Values estimated by a neural network for real and hypothetical materials.

Formula & Symmetry & Case & Method & Remark & Result \\
\hline
CoGaF6 & Cm & - & ML-r²SCAN+U & - & conduction-band effective mass 34 m₀ \\
tetragonal In2SiSe & I-42d, no. 122 & In vacancy (V_In), in the growth that favours it most & ML-r²SCAN+rVV10 with HSE06 band edges & further charges may be stable & defect formation energy with EF halfway between the VBM and CBM 2.3 eV \\
tetragonal VCr4Si4As3O4 & I-4m2, no. 119 & (001) slab & ML-r2SCAN meta-GGA & - & electron work function 5.3 eV \\
monoclinic Cd3Ni2Sn5Au10 & P2_1/m, no. 11 & - & ML-r2SCAN meta-GGA & - & modulus of rigidity (G) 22 GPa \\